Neural-network predictions for real and hypothetical materials:

Calculations on non-crystalline Mg0.54Al0.29Zr0.17Ox with ML-r2SCAN+rVV10 (remark: a learned potential made the glass) yield a Young's modulus (Y) of 132 GPa.
With ML-r2SCAN meta-GGA, we obtain for Sn3SiO5 [Cc] a ΔEf of -1.87 eV atom⁻¹.
Calculations on CdZnTe2(110) contacted by Ni2B with ML-r2SCAN with HSE06 band edges (remark: this method failed a lab check) yield a φBn of 0.50 eV.
Calculations on a (110)-oriented orthorhombic K2MgGe2O6 surface [C2221] with ML-r2SCAN meta-GGA yield a specific surface energy of 0.77 J m-2.
Calculations on the (0001) surface of NaTh2Ga2Ge2N2 [P-3m1] with ML-r2SCAN meta-GGA yield an adsorption energy E_ads of Cl at the r2SCAN level of -2.13 eV.
Calculations on La2CuHgTeS2I3 [Pna21] with ML-r2SCAN+rVV10 yield an incompressibility of 30.8 GPa.
Calculations on tetragonal Ag2GeO3 [I41/amd] with ML-r2SCAN+U (remark: without LO-TO splitting) yield a top zone-centre optical mode of 832 cm⁻¹.
With ML-HSE06 hybrid DFT, we obtain for Pd3RhO6 [Cmmm] an estimated energy band gap of 0.00 eV.
With ML-r2SCAN meta-GGA, we obtain for the (101) surface of Nb6InSn [Amm2] a specific surface energy of 2.02 J m-2.
With ML-r2SCAN+rVV10, we obtain for a (01-13)-oriented trigonal Ba2InAsS2 surface [P3m1] an ionisation energy of 3.86 eV.
With ML-r2SCAN, quasi-harmonic to first order, we obtain for CaIrRhSi2 [I-4m2] an average linear CTE at 300 K (r2SCAN) of 8.5 ×10⁻⁶ K⁻¹.
Calculations on monoclinic Ba3TbMo2O6 [C2/m] with ML-r2SCAN+U yield a mh* of 2.35 mₑ.